Approximate values: calculated results with some random noise added.

Question: For hexagonal BaAgSb (11-20) on an orthorhombic RuAs2 (101) substrate, what is the valence offset (film less substrate) in approximate r²SCAN+rVV10 with HSE06 band edges? Answer: 0.6 eV.
The approximate HSE06 value of the transition level above valence band (-2/-4) for C on O's site next to a vacancy of O in HfO2 (Pca21) is about 5.9 eV.
Approximate HSE06 puts the binding energy (positive if they attract) (C_Si(+1) + Ge_Si(0) → C_Si–Ge_Si(+1)) for the C_Si-Ge_Si associate in alpha-quartz SiO2 (P3_221) at 0.15 eV.
The approximate HSE06 + spin-orbit coupling number for the electron barrier from the first layer into the second of the MgS–Ge0.90625Si0.09375 heterointerface on GaAs(110) (remark: this method failed a lab check: barrier for electrons) is about -0.3 eV.
Next is hexagonal PtSn (10-10) on top of tetragonal Mn2Au (103), where approximate r²SCAN+rVV10 puts the work of separation at about 2.04 J/m².
If approximate HSE06 is used for S migration by the interstitial mechanism in Y2O3 (Ia-3, bixbyite, charge -2) (remark: In r2SCAN a form with the displaced host atom further from the guest, or the host further rearranged, lies up to 1.1 eV below the lowest compact form), the resulting migration barrier (in all three dimensions) is 1.57 eV.
The migration barrier (in all three dimensions) that approximate HSE06 assigns to interstitial Mg (Mg_i) diffusion in bixbyite Sc2O3 (Ia-3, +2 charge state) (remark: 1 of the search's elastic bands or relaxations gave no result, which could hide a lower path) is 1.37 eV.
For reference, the approximate r2SCAN unrelaxed work of separation for crystalline TaN on amorphous ZrO2 with 4.5 O/nm² between them (remark: a learned potential made the glass) is about 3.48 J/m².
Q: What is the approximate r²SCAN+rVV10 with HSE06 band edges hole barrier for P63/mmc Hf(0001) on P63/mmc MoSe2(0001) (remark: this method failed a lab check: a barrier's change between two metals on one substrate)? A: about 0.46 eV.
Here the hole barrier from the first layer into the second for the Mg0.3125Hg0.6875S–CdSe0.4375S0.5625 heterointerface on InP(110) is given by approximate HSE06 + spin-orbit coupling as about 0.02 eV.
System: mullite-type Bi2Al4O9 (001) on a tetragonal Pb2ZrTiO6 (110) [perovskite (100)] substrate; functional: approximate r²SCAN+rVV10 with HSE06 band edges; valence offset (film less substrate): -0.1 eV.
Modelling interfacial As-site P in the Al0.25Ga0.75As/GaAs(001) heterostructure (at a coverage of 1.56 × 10¹⁴ atoms cm⁻²) with approximate r2SCAN, one finds that the shift of the band offsets (Al0.25Ga0.75As less GaAs) is 0.00 eV.
Density functional theory with approximate r2SCAN puts the vacancy formation energy for vacancy-mediated Mn diffusion on the Ta sublattice in bcc Ta (Im-3m) at 3.09 eV.
For a system consisting of calcium in tantalum at 900 K, the approximate r2SCAN segregation energy at the deepest site is -1.5 eV.
Approximate r2SCAN predicts the top of the highest hop in which the guest moves for Sb migration by the vacancy mechanism in SiC (P63mc, 4H, on Si's site, paired with a vacancy of Si, charge +1, unpaired electrons: 2) to be 5.25 eV.
The approximate HSE06 result for the segregation energy (from the interior of AlAs) of interfacial As-site Bi in the AlAs/GaAs(001) heterostructure (at a coverage of 1.56 × 10¹⁴ atoms cm⁻²) is -0.4 eV.
For reference, the approximate HSE06 valence band offset (GaAs less Ge) for the GaAs/Ge(110) interface is about -0.47 eV.
